Surrogate-model predictions

surrogate r²SCAN+rVV10 gives Ru (0001) deposited on Sc-terminated ScB2 (0001) (remark: this method has passed no lab check, and failed one on pairs that react) a reversible work per unit area to separate the interface into two free surfaces of 4.57 J m-2.

surrogate r²SCAN+rVV10 gives the PtCoO2 (0001)/NaI (100) interface (remark: this method failed a lab check: work of separation) a work per unit area to separate the interface into two free surfaces of 1.36 J m-2.

surrogate r²SCAN+rVV10 gives the BaSrTi2O6 (110) [perovskite (100)]/monoclinic Al2O3 (100) interface a work per unit area to separate the interface into two free surfaces of 2.08 J m-2.

surrogate r²SCAN+rVV10 predicts that Fe (110) deposited on MoO2 (−101) (remark: this method has passed no lab check, and failed one on pairs that react) has a reversible work per unit area to separate the interface into two free surfaces of 2.3 J m-2.

surrogate r²SCAN+rVV10 gives Fd-3m YPt2(110) on Fm-3m Rh(110) a work per unit area to separate the interface into two free surfaces of 4.64 J m-2.

surrogate r²SCAN+rVV10 gives Co (0001) deposited on LiCl (001) (remark: this method failed a lab check: a work of adhesion's change between two substrates) a reversible work per unit area to separate the interface into two free surfaces of 0.4 J m-2.

surrogate r²SCAN+rVV10 predicts that Fm-3m LiBr(110) on Cmcm AgCuS(010) has a work per unit area to separate the interface into two free surfaces of 0.38 J m-2.

surrogate r²SCAN+rVV10 predicts that the LaSn3 (110)/AlInAs2 (100) [zincblende (110)] interface (remark: this method failed a lab check: work of separation) has a work per unit area to separate the interface into two free surfaces of 1 J m-2.